Estimates, from a fitted model

ML-estimated thermal conductivity [W/m·K]:
cesium metaphosphate (CsPO₃), 1.53
LiY0.7Lu0.3F4, 4.32
AlSe₀.₈S₀.₂, 5.2
YCaSeO (P4/nmm), 12.4
Sr2ZnAs2, 1.52
Nd0.07Zr1.93Sb, 5.2
SnFe₂S₃.₂Se₀.₈, 2.22
chromium diarsenide (CrAs₂), 6.4
vanadium palladium sulfide (V₂PdS₆) (C2/m), 12.1
K₅SiP₃ (P2₁/c), 1.25
Rh₂C₃S₉, 8.6
NiI₁.₈Cl₀.₂, 1.75
B₂Ge₂O₇, 8.3
Sc₀.₉₂Ta₁.₀₈N₁.₉₁O₀.₀₉, 29.7
Ca₂PBi₂, 10.2
P₁.₂₅As₀.₇₅O₅, 8.7
Sm₄K₂Br₉O₂, 0.86
KY₀.₄Ga₀.₆W₂O₈, 1.97
Ce₂Cs₃I₆Cl₃, 0.487
tin bismuth fluoride (SnBi₂F₈), 0.84
Sm-Fe-Bi compound SmFeBi, 2.27
Na8La2Ti2Sn2O15, 1.37
Hg₀.₈₀₆₄Cd₀.₀₃₃₆Be₀.₀₄Mg₀.₁₂S, 0.67
CsAgP2O6, 0.97
zirconium europium phosphide (Zr₅EuP₃), 6.8
neodymium lutetium oxide (NdLu₃O₆), 3.84
cesium silver selenide (CsAgSe), 0.59
BaGa₁.₇Rh₀.₃GeSe₆ (R3), 0.61
Zr₂GeO₆, 6.5
TmBr3 (P63/m), 1.25
CrSbSCl2 (Cmcm), 1.48
MgO2Pd, 25.0